Estimates for ideal, clean interfaces

{"compound": "rhombohedral PdCoO2(0001) on a trigonal PtSe2(0001) substrate", "method": "ML-estimated r2SCAN+rVV10", "interface separation energy [J/m²]": 2.5}
{"compound": "α-W(110) on a cubic HfW2(100) substrate", "method": "ML-estimated r2SCAN+rVV10", "interface separation energy [J/m²]": 5.7}
{"compound": "P-6m2 MoP(0001) on I-42m Cu2CdSnS4(001)", "method": "ML-estimated r2SCAN+rVV10", "remark": "this method failed a lab check: work of separation", "interface separation energy [J/m²]": 3.3}
{"compound": "tetragonal Fe2B(101) on an orthorhombic MoP2(010) substrate", "method": "ML-estimated r2SCAN+rVV10", "interface separation energy [J/m²]": 3.1}
{"compound": "P4/mmm PdHg(101) on Fm-3m HfC(100)", "method": "ML-estimated r2SCAN+rVV10", "interface separation energy [J/m²]": 1.7}
{"compound": "tetragonal InGaAs2(001) [zincblende (100)] on a cubic Mg2Sn(111) substrate", "method": "ML-estimated r2SCAN+rVV10", "interface separation energy [J/m²]": 1}
{"compound": "orthorhombic Sb2Se3(100) on a cubic ScAuSn(110) substrate", "method": "ML-estimated r2SCAN+rVV10", "interface separation energy [J/m²]": 1.1}
{"compound": "B2 TbZn(110) on a hexagonal Hf(10-11) substrate", "method": "ML-estimated r2SCAN+rVV10", "interface separation energy [J/m²]": 2.8}
{"compound": "I4mm BaSrTi2O6(110) [perovskite (100)] on I41/amd BaCu2O2(001)", "method": "ML-estimated r2SCAN+rVV10", "interface separation energy [J/m²]": 2.6}
{"compound": "tetragonal Y2BiO2(001) on a cubic SrHg(100) substrate", "method": "ML-estimated r2SCAN+rVV10", "interface separation energy [J/m²]": 2.5}
{"compound": "trigonal BaSb2O6(11-20) on an orthorhombic ThSe2(101) substrate", "method": "ML-estimated r2SCAN+rVV10", "interface separation energy [J/m²]": 1.1}
{"compound": "hexagonal V2AlC(0001) on a rhombohedral Al2O3(01-12) substrate", "method": "ML-estimated r2SCAN+rVV10", "remark": "this method failed a lab check: work of separation", "interface separation energy [J/m²]": 2.4}
{"compound": "cubic HfRu(111) on a D03 Fe3Si(111) substrate", "method": "ML-estimated r2SCAN+rVV10", "interface separation energy [J/m²]": 4.4}
{"compound": "hexagonal MnAs(10-11) on a tetragonal V3B2(100) substrate", "method": "ML-estimated r2SCAN+rVV10", "interface separation energy [J/m²]": 3.7}
{"compound": "cubic CaF2(111) on a hexagonal Nd2O3(01-11) substrate", "method": "ML-estimated r2SCAN+rVV10", "interface separation energy [J/m²]": 1.1}
{"compound": "La2O3(0001) covered by Cu3Au(111)", "method": "ML-estimated r2SCAN+rVV10", "remark": "this method failed a lab check: a work of adhesion's change between two substrates", "work of interfacial separation per unit area [J/m²]": 0.9}